Estimated by a model fitted to DFT

Ti3AlN(100) on a Ca3PN(100) substrate
functional: ML-r²SCAN+rVV10
remark: this method failed a lab check: work of separation
work of separation: 1.69 J/m²

Sr(111) on HfO2(111) (baddeleyite structure)
functional: ML-r²SCAN+rVV10
remark: this method failed a lab check: a work of adhesion's change between two substrates
work of separation: 0.98 J/m²